Q: What does ML-r2SCAN with HSE06 band edges give for MoIr deposited on ZnTe(001) (remark: this method failed a lab check)?
A: The ΦBn is 1.52 eV.

Task: estimate the ML-r2SCAN+rVV10 result for CdAgBi (F-43m, No. 216).
Answer: ΔHf 0.07 eV atom⁻¹

Task: estimate the ML model of a dielectric-dependent hybrid + SOC result for PbSnO3/PbZrO3 on Sr0.5Pb0.5SnO3(001) (remark: this method failed a lab check).
Answer: VBM of PbSnO3 relative to PbZrO3 -0.30 eV

Task: estimate the ML-r²SCAN result for Ta2RhCuAl2 (C2/m).
Answer: shear elastic modulus 105 GPa

Q: What does ML-r²SCAN give for BaZr2C2O (P4/nmm, No. 129)?
A: The compression modulus is 135 GPa.

Task: estimate the ML-r2SCAN+rVV10 result for amorphous Fe43Ti37La20 oxide (remark: a learned potential made the glass).
Answer: mass per unit volume 5.03 g/cc

Task: estimate the ML-r2SCAN+rVV10 result for a (110)-oriented surface of CaNdGaO4 (I4mm, No. 107) (remark: 4f levels left out).
Answer: ionisation energy 6.23 eV

Task: estimate the ML-r2SCAN+U and HSE06 result for Rb2NiF4 (I4/mmm).
Answer: electronic part of the relative permittivity (εel) 2.19

Q: What does ML-r2SCAN with HSE06's shift give for amorphous silicon aluminum oxynitride (Al/(Si+Al) = 0.46, N/(N+O) = 0.37) (remark: a learned potential made the glass; this method failed a lab check)?
A: The predicted E_Tauc is 5.30 eV.

Q: What does ML-r²SCAN give for Mg3InPt2 (P4/mmm, No. 123)?
A: The ωp is 7.14 eV.

Task: estimate the ML-HSE06 result for a S atom occupying a F lattice site (SF) in SrZnF4 (Cmc21, No. 36) (remark: further charges may be stable).
Answer: (+/0) charge transition level above the VBM 2.45 eV

Task: estimate the ML-HSE06 result for a (103)-oriented surface of NiRhIO6 (P-1, No. 2) (from the bulk band edges).
Answer: ionisation energy 7.46 eV

Task: estimate the ML-r²SCAN result for Ni4CuGa3 (Pnma).
Answer: ΔHf -0.30 eV atom⁻¹

Q: What does ML-r²SCAN give for a (11-20)-oriented surface of MgPt2In4 (R-3m, No. 166)?
A: The work function Φ is 4.19 eV.

Q: What does ML-RPBE give for a (001)-oriented surface of Y3In7Pd3Pt (C2/m, No. 12)?
A: The surface energy σ is 0.81 J/m^2.

Q: What does ML-r2SCAN+rVV10 with HSE06 band edges give for the PtTe/monolayer HfS2 contact (remark: this method failed a lab check)?
A: The ΦBn is 0.28 eV.

Task: estimate the ML-HSE06 result for Ba5(BO3)3F (Pnma).
Answer: electronic part of the relative permittivity (εel) 2.92

Task: estimate the ML-r2SCAN with HSE06's shift result for a-Ti0.84Y0.1Mg0.06O1.89 (remark: a learned potential made the glass; this method failed a lab check).
Answer: predicted E_Tauc 4.09 eV

Q: What does ML-r²SCAN give for Tb4Ti3O12 (R-3, No. 148) (T = 300 K)?
A: The isotope-pure lattice thermal conductivity (LTC) is 2.35 W/(m K).

Task: estimate the ML-r2SCAN+rVV10 result for PrOBr(001) on a WSe2(0001) substrate (remark: this method failed a lab check).
Answer: work of separation (WoS) 0.24 J/m^2

Task: estimate the ML-r2SCAN+U result for a neutral Fe-site vacancy (VFe) in Sr2YFe3O8 (P4/mmm, No. 123) (Fe-rich limit).
Answer: ΔEf 5.08 eV

Task: estimate the ML-r2SCAN+rVV10 result for a (010)-oriented surface of FrCsCe2Ag2Se6 (P1, No. 1).
Answer: ionisation energy 3.90 eV

Q: What does ML-r2SCAN+rVV10 give for a-Ta0.42Al0.02Sb0.56 (remark: a learned potential made the glass)?
A: The energy of formation ΔEf is 0.04 eV atom⁻¹.

Q: What does ML-r²SCAN give for Ca6ZnAl (I4/mmm, No. 139)?
A: The compression modulus is 24.2 GPa.